This document contains no calculations or measurements, only machine-learned estimates of what each named method would give. Some random noise has been added.

Evaluating the total binding energy (fully separated minus clustered, neutral charge states throughout) for the SnInV complex in silicon with estimated HSE06 gives 2.3 eV.
Next is the defect in germanium made by adding H at an interstitial site to a single Mg4V defect, where estimated HSE06 puts the interstitial detachment energy (cost of moving the added interstitial far from the cluster, all species neutral) at 2.5 eV.
Note that the estimated HSE06 binding energy (neutral pair relative to its separate neutral parts, positive if bound) for the nearest-neighbour pair of the Ta_i defect and Ba on a host lattice site in Si is 2.39 eV.
In the case of a vacant site bordered by one P and three Al in substitutional positions in Si (Fd-3m), the total binding energy (energy released on assembling the neutral cluster from isolated neutral defects) from estimated HSE06 is 5.1 eV.
Estimated binding energy (drop in energy from two distant neutral defects to one neutral pair) for Si with a single Ru interstitial sitting right next to a single B interstitial (estimated HSE06): about 2.0 eV.
For a monovacancy with one Be substituted in its first shell in Si (Fd-3m) with the S_i defect attached, we find the estimated HSE06 trap binding energy (last interstitial only, all species neutral, positive if trapped) to be 5.8 eV.
Estimated HSE06 | the vacancy-centred NGaV cluster in Ge (Fd-3m) (remark: all defects neutral) | cumulative binding energy | about 2.2 eV
This section concerns Zn at a site normally held by Ge and substitutional W on neighbouring sites in germanium, whose pair binding strength (energy by which the neutral pair lies below its separate neutral constituents) in estimated HSE06 is 0.19 eV.
The estimated HSE06 result for the defect-pair binding energy of the first-neighbour pair formed by Be occupying one Si site and Sc on a host lattice site in silicon (remark: all defects neutral) is 1.6 eV.
The value we adopt for the estimated HSE06 binding energy of the added interstitial of the dopant-decorated vacancy Be4V in germanium with interstitial S attached (remark: all defects neutral) is 5.52 eV.
Estimated HSE06 | a monovacancy with two Sn and two Se substituted in its first shell in Si (Fd-3m) | total binding energy (neutral cluster relative to all its separate neutral parts, positive if bound) | 7.2 eV
The predicted interstitial detachment energy (cost of moving the added interstitial far from the cluster, all species neutral) for the defect in Si made by adding the Cr_i defect to a vacancy with two Sb on neighbouring lattice sites, using estimated HSE06, is 2.4 eV.
Property: interstitial binding energy (relative to the existing neutral cluster and a distant neutral interstitial, positive if bound); system: an extra F atom between lattice sites attached to the vacancy-dopant cluster Sn4V in germanium; estimated HSE06 value: 1.2 eV.
Property: binding energy; system: S at a site normally held by Ge paired with substitutional S on the Si site at nearest-neighbour distance in SiGe, ordered as zinc blende (the real alloy is random) (remark: all defects neutral); estimated HSE06 value: about 2.5 eV.
